{"formula": "InxAl1−xAs (x = 0.1875)/AlAs heterojunction, pseudomorphic on InP(001)", "xc": "ML-HSE06 + spin-orbit coupling", "remark": "this method failed a lab check", "valence band offset Ev(In0.1875Al0.8125As) − Ev(AlAs) [eV]": 0.05}